Surrogate-model predictions

We ran ML-predicted HSE06 on the B_Hf-Li_Zr pair in HfZrO4 [Pc] (an ordered alloy) (remark: shallow levels aren't counted) and found that its E(+1/0) − E_VBM is 0.85 eV.

We ran ML-HSE06 on a complex of one Co atom in an interstitial position and a single As atom replacing Ga at nearest-neighbour separation in zinc-blende GaAs and found that its neutral-state association energy is 0.45 eV.

When the nearest-neighbour pair of an interstitial Co atom and one Cl atom in an interstitial position in 2H-WS2 [P63/mmc] is calculated with ML-predicted HSE06, the Fermi-level-dependent binding energy at the valence band's top is -0.15 eV.

When interstitial Zr with substitutional Na on the Zr site as its nearest neighbour in m-ZrO2 is calculated with surrogate HSE06 (remark: shallow levels aren't counted), the thermodynamic charge transition level (-1/-2) from the valence band is 4.94 eV.

When the As_C-O_i pair in diamond is calculated with ML-HSE06 (remark: shallow levels aren't counted), the transition level above valence band (+1/-1) is 2.69 eV.

We ran ML-predicted HSE on a vanadium-on-Si substitution neighboring a F-on-Si substitution in 4H-carborundum [P6₃mc, No. 186] and found that its association energy (positive = bound) for neutral defects is 1.15 eV.

When interstitial N beside interstitial Cu in monoclinic HfO2 is calculated with ML-predicted HSE06 (remark: shallow levels aren't counted), the +5/+4 thermodynamic level below the CBM is 5.16 eV.

We ran estimated HSE06 on the nearest-neighbour pair of N substituting for Ge and one O atom in place of a host Ge atom in diamond-cubic Ge (remark: shallow levels aren't counted) and found that its transition level above valence band (+1/0) is 0.65 eV.